In0.375Ga0.625As0.1875Sb0.8125/In0.3125Al0.1875Ga0.5As0.4375Sb0.5625 heterojunction grown on GaSb(001) | ML-HSE06 + SOC (remark: this method failed a lab check) | valence band offset ΔEv (positive if lower in In0.3125Al0.1875Ga0.5As0.4375Sb0.5625): 0.2 eV
KNbO3/NaTaO3 heterojunction grown on NdGaO3(001) | an ML model of a dielectric-dependent hybrid + SOC (remark: this method failed a lab check) | conduction band offset ΔEc (positive if lower in KNbO3): 1.2 eV
Co11Zr3B4 in P6/mmm, hexagonal, interchange of one Co atom and one Zr atom, charge: 0 | ML-r2SCAN meta-GGA | antisite pair formation energy (nearby sites): 2.0 eV
Ho2Te5O13 in P-1, triclinic, Ga replacing O (GaO), growth conditions most conducive to defect formation | ML-r2SCAN with HSE06 band edges (remark: further charges may be stable) | defect formation energy E^f for a mid-gap Fermi level: 4.3 eV
β-Al1.25In0.25Ga0.5O3/β-Al1.25In0.5Ga0.25O3 heterojunction grown on β-Al1.25Ga0.75O3(010) | an ML model of a dielectric-dependent hybrid + SOC (remark: this method failed a lab check) | valence band offset ΔEv (positive if lower in β-Al1.25In0.5Ga0.25O3): 0.0 eV
crystalline MoC on amorphous Al2O3 with 4.5 O/nm² between them | ML-r2SCAN meta-GGA (remark: a learned potential made the glass; this method failed a lab check) | effective metal work function: 4.5 eV
a-Si19.9Bi9.6Ti8.8O41.3N20.4 | ML-r2SCAN with HSE06's shift (remark: a learned potential made the glass; this method failed a lab check) | predicted Eg (Tauc): 3.3 eV
NiTl2F6 in F-43m, cubic | ML-HSE06 hybrid DFT | predicted VBM–CBM gap: 2.4 eV